# ML estimates for known or invented materials (not first-principles results)

Calculations on the tetragonal Nb3B2(100)/monoclinic Co2Al9(001) interface with ML-r2SCAN+rVV10 yield a shortest nearest-neighbour distance across the interface of 2.06 Å.
Calculations on PdPtZn in I4mm with ML-r²SCAN yield a λ at the reflectance dip of 489 nm.
Calculations on Mn2Ni3W3N8 in P63mc with ML-r²SCAN yield an average phonon frequency of 370 cm⁻¹.
With ML-r²SCAN, we obtain for TaBi3O8 in P1 an E_coh with spin-orbit coupling of 4.58 eV/atom.
With ML-r2SCAN+U, we obtain for MnZnO3 in P63cm (evaluated at temperature T = 300 K) a lattice thermal diffusivity of 3.45 mm²/s.
Calculations on Ca4Pd12Ge in Pnna with ML-r²SCAN yield a reflectivity at 550 nm of 52.2 %.
Calculations on ScAlSiO5 in P-1 with ML-r2SCAN+rVV10 yield an estimated smallest valence-to-conduction band separation at the same k-point of 5.06 eV.
Calculations on Si(001) covered by PdAs2, with segregated Te with ML-r2SCAN with HSE06 band edges (remark: this method failed a lab check) yield a hole barrier height of 0.67 eV.